# Predictions of a model fitted to DFT for real and hypothetical materials (not calculations)

With ML-hybrid DFT (HSE06), we obtain for hexagonal FO12Sc3Se4 in P63 an electronic permittivity of 3.19.
With ML-DFT (r2SCAN), we obtain for tetragonal Be2GaHO4 in I-4m2 an electronic permittivity of 3.09.
Calculations on Sm2Ti2S7 in P63mc with ML-DFT (r2SCAN) yield an electronic permittivity by r2SCAN of 11.4.
Calculations on Ca3Ni2O5 in Immm with ML-hybrid DFT (HSE06) yield an electronic permittivity of 4.28.
With ML-hybrid DFT (HSE06), we obtain for Al3Te5 in P21/c an electronic permittivity of 6.98.
Calculations on monoclinic MoO6Ra2Y in P21/c with ML-DFT (r2SCAN) yield an electronic permittivity by r2SCAN of 5.43.
Calculations on InCO2N5 in P21/c with ML-hybrid DFT (HSE06) yield an electronic permittivity of 3.25.
With ML-DFT (r2SCAN), we obtain for monoclinic Mg3SSe2 in Cc an electronic permittivity by r2SCAN of 4.09.